Estimates for ideal, clean interfaces

## bcc Na(100) on rhombohedral RbLaO₂(101̄4)
estimated r²SCAN+rVV10 results
remark: this method failed a lab check: work of separation
work of separation: 0.26 J/m²

## film of Co(0001) on Al-terminated Ta₂AlC(0001)
estimated r²SCAN+rVV10 results
remark: this method has passed no lab check, and failed one on pairs that react
work of separation: 3.9 J/m²

## P63/m Nb3S4(10-10) on P6422 TaSi2(10-10)
estimated r²SCAN+rVV10 results
work of separation: 2.64 J/m²

## Pnma TcP3(100) on R-3m Ba2NF(01-12)
estimated r²SCAN+rVV10 results
work of separation: 0.69 J/m²